Surrogate-model predictions

diamond cubic silicon, Cu_{i}–Pt_{Si} complex by estimated HSE -> pairing energy (Pt_{Si}^0 + Cu_{i}^+1 ⇌ (Pt_{Si}–Cu_{i})^+1, positive = bound) 0.49 eV